Estimates, from a fitted model

For each compound: ML-estimated characteristic Debye temperature [K]; ML-estimated highest phonon frequency [THz]; ML-estimated atomic volume [Å³]; ML-estimated bulk modulus B [GPa]; ML-estimated hardness [GPa]
Mg2AuO = 328 13.3 14.24 103 4.60
Mn4TeSO7 = 349 28.4 13.86 77 4.36
GdGe2Ru3 (P6/mmm) = 340 9.37 16.58 166 7.6
GdRu4 = 289 7.90 16.55 195 4.23
Cr5Al = 564 11.4 12.45 156 7.9
SrNi13 = 409 8.89 12.37 154 3.47
LuGa4 = 257 7.05 18.58 76 3.07
TaRh2Si2 = 349 15.9 14.08 229 9.9
NdRhSi = 234 10.3 20.1 110 4.78
Sn2PdPt = 235 6.16 19.16 129 2.95
Ni0.9Zn0.1Sb2S4 = 220 10.6 21.7 35.0 1.45
LaPt2As2 = 236 6.78 18.99 125 3.51
KNi2As2 = 213 8.40 19.91 39.7 2.54
CdAg2SnS4 = 204 10.4 24.2 51 1.59
Y2Mg2As4Rh5 = 317 9.03 17.00 124 6.1
TbB4Rh4 = 475 20.8 11.63 236 14.8
Sr0.9Ba2.1Nb2O7 = 425 21.0 14.59 136 7.2
Yb3Co = 136 4.88 28.4 31.5 1.00
PrCuGe = 299 6.80 21.0 84 3.79
Ho4P3 = 289 9.38 23.1 92 5.3
ordered SnCl0.5I1.5 = 123 5.38 35.1 19.1 0.456
AlPSe3O = 218 28.0 24.4 21.3 2.98
ErNiPb = 226 5.89 20.5 93 3.36
GeH2 = 241 67.6 14.25 10.3 1.60